Predictions of a model fitted to DFT for known or invented materials (not first-principles results):

According to ML-r2SCAN, the (130) surface plane of Pd₃Ba₃Ge (Cmcm, No. 63) has a work function of 2.41 eV.

At the ML model of the study of a defect (r2SCAN, against HSE06's band edges) level, a Hᵢ center in SnO₂ (P4₂/mnm, No. 136) (remark: further charges may be stable) shows a defect's formation energy in mid-gap, under the growth that favours it of -0.53 eV.

According to ML-r2SCAN, the (01-18) surface plane of Co₄VTi₅ (R-3m, No. 166) has a work function of 4.13 eV.

At the ML-r2SCAN level, ordered Sc₀.₅Ga₀.₅N (Pmc2₁, No. 26) shows a static permittivity of 12.5.

At the ML-r2SCAN+rVV10 level, Sr(NH3)2Cl2 (C2/m) shows a hole mass of 2.79 m_e.

At the ML-HSE06 level, NpLaTl₂S₄ (P2/m, No. 10) shows a predicted band gap of 1.99 eV.

According to an ML model of a dielectric-dependent hybrid + SOC, PbHfO3/SrGeO3 on CaZrO3(001) (remark: this method failed a lab check) has an electron barrier from the first layer into the second of -1.67 eV.

At the ML-HSE06 + SOC level, the junction between Zn₀.₉₃₇₅Mg₀.₀₆₂₅S₀.₁₂₅Se₀.₈₇₅ and Al₀.₂₅Ga₀.₇₅As₀.₃₇₅P₀.₆₂₅ (substrate: GaAs(001)) (remark: this method failed a lab check) shows a hole barrier from the first layer into the second of -0.71 eV.

At the ML-r2SCAN level, GaInMgTe₄ (Pnma, No. 62) (remark: without LO-TO splitting) shows a top optical phonon of 254 cm-1.

According to ML-r2SCAN, Li₈Na₄KCs₂Sb₃O₁₅ (P2₁/c, No. 14) has a shear modulus of 38.2 GPa.

At the ML-r2SCAN level, Ga₈Rh₄Si (I4₁/acd, No. 142) shows an energy of formation of -0.52 eV/atom.

According to ML-r2SCAN and r2SCAN+rVV10, Li2PbSe3 (Cc) has an electronic permittivity of 6.76.